Sr3V6Si4O26 (space group P-62m) was studied in ML-HSE06, where its predicted E_gap with SO coupling equals 3.82 eV.